Estimates, from a fitted model

ML-estimated indentation hardness [GPa]
Ti0.62V0.38C, 33.3
ScRh3P, 6.1
ScAuCu, 2.72
SbIn0.6As0.4Se3, 0.96
Y10Si7, 5.6
Er2Si0.06Sn1.94O7, 14.0
Mo5SiTb2, 7.8
Nb8.32Co4.68, 9.3
MnS3Y, 3.29
Ta0.97Re0.03, 1.96
Ta0.99Re0.01, 1.22
Mn2EuSi2, 6.9
Fe0.8Cr0.2P2, 12.0
Ba3GeF2, 2.37
ScNbB4, 22.2
Cu6Sb5, 3.37
ScZnNi, 6.0
Mg2Rh5AlAs2, 6.9
SrNdAgO3, 4.88
Y2Zr7, 1.44
SrY2P, 2.18
HoLuAg2Sn2, 3.08
Sr4Br6S, 0.74
Y2PtH6, 4.00
AlRe2B2, 13.9
Nb2PbSb, 3.13
Mo0.56V0.44C, 22.5
BaIn2GeSe6, 3.13
In0.26Ga0.74Se, 1.42
AsF3, 0.87
In2B, 2.44
Bi2.92Pb0.02Te1.01Se1.73S0.3168O0.0032, 0.95